formula	method	remark	static relative permittivity
amorphous Sb60Zr40 oxide	ML-r2SCAN	a learned potential made the glass	17
amorphous Hf70Sr30 oxide	ML-r2SCAN	a learned potential made the glass	16
a-Mg-Ti-Zn-O-N (cation ratio Mg:Ti:Zn = 51:28:21, N/(N+O) = 0.5)	ML-r2SCAN	a learned potential made the glass	16
amorphous Si90Sr10 oxynitride with 50% N	ML-r2SCAN	a learned potential made the glass	7.3
a-TaHfLaAlOx (Ta:Hf:La:Al = 40:25:23:12)	ML-r2SCAN	a learned potential made the glass	19
a-Si–Te–Se (68 at.% Si, 16 at.% Te and 16 at.% Se)	ML-r2SCAN	a learned potential made the glass	12
amorphous indium bismuth oxide (Bi/(In+Bi) = 0.3)	ML-r2SCAN	a learned potential made the glass	20
amorphous Hf43Al34Si23 oxynitride with 48% N	ML-r2SCAN	a learned potential made the glass	15
a-SiMgOx (Si:Mg = 70:30)	ML-r2SCAN	a learned potential made the glass	5.5
a-ZrCaOx (Zr:Ca = 74:26)	ML-r2SCAN	a learned potential made the glass	21
a-SiWGaOx (Si:W:Ga = 82:12:6)	ML-r2SCAN	a learned potential made the glass	4.5
amorphous Li46S17Te37	ML-r2SCAN	a learned potential made the glass	17